# Approximate values from a learned model

At the ML-r2SCAN meta-GGA level, amorphous (HfO2)0.88(Ta2O5)0.047(SiO2)0.073 (remark: a learned potential made the glass) shows a low-frequency dielectric constant of 17.8. According to ML-r2SCAN meta-GGA, amorphous In65Si29S6 (remark: a learned potential made the glass) has a low-frequency dielectric constant of 25.3. At the ML-r2SCAN meta-GGA level, amorphous Si0.91Hf0.09O1.042N0.639 (remark: a learned potential made the glass) shows a low-frequency dielectric constant of 6.50. According to ML-r2SCAN meta-GGA, amorphous Zr59Mo41 oxide (remark: a learned potential made the glass) has a low-frequency dielectric constant of 18.3. At the ML-r2SCAN meta-GGA level, amorphous (Nb2O5)0.282(TiO2)0.436(SiO2)0.141(GeO2)0.141 (remark: a learned potential made the glass) shows a low-frequency dielectric constant of 18.7. At the ML-r2SCAN meta-GGA level, amorphous Ti53La30W17 oxide (remark: a learned potential made the glass) shows a low-frequency dielectric constant of 23.9. At the ML-r2SCAN meta-GGA level, amorphous (Sc2O3)0.429(GeO2)0.571 (remark: a learned potential made the glass) shows a low-frequency dielectric constant of 14.3. According to ML-r2SCAN meta-GGA, amorphous B51Si30Cu19 oxide (remark: a learned potential made the glass) has a low-frequency dielectric constant of 4.56. At the ML-r2SCAN meta-GGA level, amorphous Ge13As35Te35S17 (remark: a learned potential made the glass) shows a low-frequency dielectric constant of 16.9. According to ML-r2SCAN meta-GGA, In47Ba38Sn15 glass (remark: a learned potential made the glass) has a low-frequency dielectric constant of 20.2. According to ML-r2SCAN meta-GGA, amorphous Ge32N35H33 (at.%, 2.530 g/cc) (remark: a learned potential made the glass) has a low-frequency dielectric constant of 8.6. At the ML-r2SCAN meta-GGA level, amorphous Ge22As8Sb8Se62 (remark: a learned potential made the glass) shows a low-frequency dielectric constant of 11.0.